In place of calculations or measurements, all entries below give a machine-learned model's estimate of what the named method would yield. Some random noise has been added.

The ML-r2SCAN+rVV10 relaxed work of separation for the interface between Sb(0001) and Re-ended rhenium diboride-type ReB2(0001) containing F impurities at 4.3e14 cm⁻² (remark: this method has passed no lab check, and failed one on pairs that react) is 1.3 J/m2.
According to ML-HSE06, the pair binding energy (neutral charge states, negative if unbound) for the nearest-neighbour configuration of an interstitial S atom and substitutional Bi on the Ge site in Ge (Fd-3m) equals about 0.9 eV.
With ML-r2SCAN+rVV10, the work of separation (relaxed separated slabs minus the joined interface, per unit area, with the impurity on its preferred side) for In(101) bonded to 4H-type SiC(11-20) with 4.7 atoms of C per square nanometre in between (remark: this method failed its lab check) is 1.5 J/m2.
If you need the relaxed work of separation (impurity left on the energetically preferred surface) for α-cristobalite-type SiO2(101) coated with Co(0001), with H at a dose of 2.4e14 cm^-2 at the boundary (remark: this method failed a lab check: a work of adhesion's change between two substrates), ML-r2SCAN+rVV10 gives about 0.27 J/m².
The segregation energy (dopant energy at the best interface site minus that inside the semiconductor) for Sb at a site normally held by Si at the SiGe(110) face beneath a layer of Nb3Ga2 (remark: an idealized interface), according to ML-r2SCAN, is -0.97 eV.
The binding energy obtained with ML-HSE06 for a complex of a single Mg atom replacing Si and B on a host lattice site at nearest-neighbour separation in Si (Fd-3m) (remark: all defects neutral) is 0.6 eV.
The entry for an extra Fe atom between lattice sites with the Mo_Si substitutional defect as its nearest neighbour in Si2N2O (Cmc21) records the ML-HSE06 neutral-pair binding energy as 5.26 eV.
The ML-r2SCAN result for the interfacial segregation energy of a single Ta interstitial at the plane of contact between Ga (α-gallium) and SiGe(110) (remark: an idealized interface) is -3.1 eV.
